Surrogate-model predictions

* Pnma LaInO₃(110)/C2/c SnNb₂O₆(100) stack: estimated r2SCAN+rVV10 work of interfacial separation 1.1 J/m²
* R-3m MgAl₂Se₄(0001)/F-43m YNiBi(110) stack: estimated r2SCAN+rVV10 work of interfacial separation 0.4 J/m²
* P6/mmm TiB₂(0001)/R-3m Sr₂NBr(0001) stack: estimated r2SCAN+rVV10 (remark: this method failed a lab check: work of separation) work of interfacial separation 1.2 J/m²
* P4/mmm Sr₂Nb₅O₉(001)/P6/mmm YSi₂(10-10) stack: estimated r2SCAN+rVV10 work of interfacial separation 1.2 J/m²
* Im-3m Mo(100)/F-43m SiC(100) stack: estimated r2SCAN+rVV10 (remark: this method failed a lab check: work of separation) work of interfacial separation 5.4 J/m²
* Fm-3m MgO(100)/R-3c TeO₃(11-20) stack: estimated r2SCAN+rVV10 work of interfacial separation 1.2 J/m²
* F-43m CdTe(110)/F-43m AgI(110) stack: estimated r2SCAN+rVV10 work of interfacial separation 0.6 J/m²
* P3₁21 GeO₂(10-10)/F-43m GaP(110) stack: estimated r2SCAN+rVV10 work of interfacial separation 1.4 J/m²
* I4/mmm Gd₂BiO₂(001)/Pm-3m FeRh(110) stack: estimated r2SCAN+rVV10 work of interfacial separation 2.7 J/m²
* P6₃/mmc WSe₂(0001)/R-3 ZnGeO₃(0001) stack: estimated r2SCAN+rVV10 work of interfacial separation 0.5 J/m²
* Pnma SrCaSi(100) on P-3m1 SrMg2Bi2(10-11): estimated r2SCAN+rVV10 work of interfacial separation 1 J/m²
* Ir(001)/Ti-ended 312 MAX-structured Ti₃AlC₂(0001): estimated r2SCAN+rVV10 (remark: this method has passed no lab check, and failed one on pairs that react) work of separation (WoS) 6.8 J/m²